Surrogate-model predictions

| Formula | Symmetry | Case | Theory | Remark | Result |
|---|---|---|---|---|---|
| HfSiO4 | I41/amd | C interstitial in the +2 charge state, zircon-type | ML-r2SCAN | - | rate-limiting migration barrier 1.6 eV |
| 4H-SiC | - | nearest-neighbor pair of a C vacancy and Si in place of one C atom | estimated HSE06 | shallow levels aren't counted | location of ε(+2/+1) above the valence band edge 1.49 eV |
| monoclinic HfO2 | P21/c | Al on Hf's site next to Cu on Hf's site | ML-predicted HSE06 | - | pair binding energy (Al_Hf(0) + Cu_Hf(0) → Al_Hf–Cu_Hf(0)) 1.29 eV |
| β-Ga2O3 | - | Mo_Ga-Sb_Ga complex | ML-HSE06 | - | binding energy (positive if they attract) (Fermi level at the host's own trapped hole's level) -1.95 eV |
| monoclinic ZrO2 | - | Ba_Zr-Ge_Zr pair | ML-predicted HSE06 | - | binding energy with pair and constituents neutral 1.46 eV |
| hexagonal La2O3 | - | V_O-K_i pair | surrogate HSE06 | - | defect-pair binding energy for v_O(+1) + K_i(+1) → v_O–K_i(+2) 0.04 eV |
| wurtzite GaN | - | interstitial Cl atom in the first coordination shell of one Mn atom in place of a host Ga atom | surrogate HSE06 | - | association energy for Mn_Ga(0) + Cl_i(+1) → Mn_Ga–Cl_i(+1) 1 eV |
| zinc-blende SiGe | F-43m | Au on Ge's site next to Ga on Ge's site, an ordered alloy | estimated HSE06 | - | binding energy of the 0 complex 0.4 eV |